# Neural-network predictions for real and hypothetical materials (not first-principles results)

When the (100) surface of CaMo2O5(SeO3)2 (space group P-1) is calculated with ML-r2SCAN+rVV10, the ionization energy is 7.7 eV. We ran ML-r2SCAN+D3 on non-crystalline Te62Si17Ga16S5 (remark: a learned potential made the glass) and found that its formation energy is -0.1 eV/atom. When non-crystalline As38Se38S18Si6 is calculated with ML-r2SCAN meta-GGA (remark: a learned potential made the glass), the static dielectric constant is 9. When Ti2Ni6B (space group Fm-3m) is calculated with ML-r2SCAN meta-GGA, the bulk modulus is 214 GPa.